Output of a DFT surrogate for possibly hypothetical materials.

We ran ML-r²SCAN with HSE06 band edges on a Ge-on-Zn antisite defect in SrZnGe2P4 (I-4) (optimal growth conditions for forming the defect) (remark: further charges may be stable) and found that its midgap formation energy is 0.80 eV. We ran ML-HSE06 with spin-orbit coupling where it matters, averaged at 300 K, over all directions on Sn4Te2Pb13Se15 (P-1) and found that its average effective mass of holes with the HSE06 hybrid functional is 0.162 m0. When Cu2MgSiTeS3 (C2) is calculated with ML-r2SCAN, the electron effective mass m* is 0.31 m0. When a P63mc CdSe(10-10)/P-3m1 PtS2(0001) stack is calculated with ML-r²SCAN+rVV10 with HSE06 band edges, the VBM of CdSe relative to PtS2 is -0.12 eV. When crystalline Si/a-Al2O3 is calculated with ML-r2SCAN (remark: a learned potential made the glass; this method failed a lab check), the effective metal work function is 3.93 eV. We ran ML-r²SCAN with hybrid band edges on a-Si0.8Ta0.2O2.1 in contact with Si3Ge (remark: a learned potential made the glass; this method failed a lab check) and found that its CBM of Si0.8Ta0.2O2.1 relative to Si3Ge is 2.17 eV. We ran ML-r²SCAN with HSE06 band edges on a Mg-on-Li substitution in alpha-pentalithium aluminate (remark: further charges may be stable) and found that its (+/0) thermodynamic transition level above the valence band edge is 6.06 eV. We ran ML-r2SCAN on Ti4RhC2 (Cmcm) and found that its estimated Eg is 0.00 eV. When Ca3BiSb (Pmmn) is calculated with ML-HSE06, the optical permittivity ε_opt is 9.5. When the (103) surface of Ta5GaSi2 (I4/mcm) is calculated with ML-r2SCAN, the work function φ is 4.19 eV. When PbTc/a-HfO2 is calculated with ML-r2SCAN (remark: a learned potential made the glass; this method failed a lab check), the effective metal work function is 4.13 eV. We ran ML-r2SCAN on the (111) surface of Na3Ga3N4 (I-42m) and found that its specific surface energy is 0.97 J/m2. We ran ML-r²SCAN, quasi-harmonic to first order on CuTiS2 (R3m) and found that its r2SCAN-calculated average linear thermal expansivity at T = 300 K is 13.4 ppm/K. We ran ML-r²SCAN+rVV10 on BiCdO2I (P21/m) (temperature: 300) and found that its mean κ_lat at 300 K with no phonon–isotope scattering (r2SCAN phonon BTE) is 1.98 W m-1 K-1. We ran ML-HSE06 + spin-orbit coupling on the GaSb0.5As0.5/Si heterojunction on Ge(001) (remark: this method failed a lab check) and found that its VBM of GaAs0.5Sb0.5 relative to Si is 0.64 eV. We ran ML-r²SCAN+rVV10 on Y5PdBi3 (P-62m) and found that its intraband plasma frequency is 2.28 eV. We ran ML-r2SCAN on the Re/Si(001) interface, with segregated C and found that its interface energy is 1.18 J/m2. When amorphous Fe55P19Si26 is calculated with ML-r2SCAN (remark: a learned potential made the glass), the mass density (ρ) is 6.20 g/cc. When melt-quenched amorphous 32.1Sc2O3·26.6La2O3·24.8Ta2O5·16.5SiO2 is calculated with ML-r2SCAN (remark: a learned potential made the glass), the energy of formation (E_form) is -3.39 eV atom⁻¹. We ran ML-r2SCAN on Hf3Ru3GeSb2 (P-62m) and found that its intraband plasma frequency is 3.32 eV. We ran ML-r2SCAN on K4Zn4Hg4MoO12 (P-1) and found that its electron effective mass m* is 1.07 m0. We ran ML-HSE06 + spin-orbit coupling on the InAs/Al0.4375Ga0.5625As0.4375Sb0.5625 heterojunction on InP(110) (remark: this method failed a lab check) and found that its VBM of InAs relative to Al0.4375Ga0.5625As0.4375Sb0.5625 is -0.08 eV. We ran ML-r²SCAN+rVV10 with HSE06 band edges on a P41212 TeO2(101)/C2/c SnNb2O6(001) stack and found that its VBM of TeO2 relative to SnNb2O6 is -1.05 eV. We ran ML-r2SCAN on the Cu5Al9TaS20(10-1) surface (C2/m) and found that its specific surface energy is 0.50 J/m2.